In place of calculations or measurements, all entries below give a machine-learned model's estimate of what the named method would yield. Some random noise has been added.

The estimated r2SCAN result for the relaxed work of separation of Ag(111) on Sr-terminated orthorhombic perovskite-structured SrHfO3(010) with 1/4 ML of C trapped beneath the film (remark: not checked against measurements) is about 1.05 J/m^2.
Within the estimated r2SCAN approximation, the relaxed interfacial work of separation for W(110) deposited over 3.7 atoms/nm² of F on molybdenum disilicide-structured WSi2(101) (remark: not checked against measurements) takes the value 2.3 J/m^2.
When the V(110)/fluorite-structured NiSi2(110) boundary decorated with N at an areal density of 4.9 nm^-2 (remark: not checked against measurements) is treated with estimated r2SCAN, the interfacial work of separation is 2.7 J/m^2.
What does estimated r2SCAN+rVV10 give for the relaxed work of separation of a layer of TiAl(101) on a substrate of Ti-terminated Mn5Si3-structured Ti5Si3(10-11) with 11.5 atoms of Si per square nanometre sandwiched between them (remark: this method has passed no lab check, and failed one on pairs that react)? 3.50 J/m^2.
Entry for Pd(111)/delafossite-structured PtCoO2(11-20) with F impurities at 1.4e15 cm⁻² between film and substrate (remark: this method has passed no lab check, and failed one on pairs that react): estimated r2SCAN+rVV10 relaxed work of separation = 3.0 J/m^2.
For an interface holding 3.4 atoms/nm² of Cl between NiAl(110) and rock salt-structured NbN(001) (remark: not checked against measurements), the relaxed work of separation (cost per unit area of detaching the film, with the impurity on the more favourable face) at the estimated r2SCAN level of theory is 0.14 J/m^2.
For a system consisting of Re(0001) on anti-anatase-structured Mo2N(001) with B at a coverage of 1/3 ML where the two meet (remark: not checked against measurements), the estimated r2SCAN relaxed work of separation (impurity left on the energetically preferred surface) is 3.58 J/m^2.
The predicted relaxed separation work (lower of the values for leaving the impurity on the film or on the substrate) for an overlayer of Mo(110) on rock salt-structured NbC(001) with a sheet density of 6.0e14 O atoms per cm² at the buried interface (remark: this method has passed no lab check, and failed one on pairs that react), using estimated r2SCAN+rVV10, is 1.2 J/m^2.
In the estimated r2SCAN description of Tl(0001) bonded to delafossite-structured PtCoO2(11-20) with B at an areal density of 4.6 nm^-2 in between (remark: not checked against measurements), the relaxed work of separation is 0.5 J/m^2.
For the Al(111)/calcium hexaboride-structured LaB6(111) interface with C at a coverage of 0.85 ML (remark: this method has passed no lab check, and failed one on pairs that react), estimated r2SCAN+rVV10 gives the work of separation as 1.2 J/m^2.
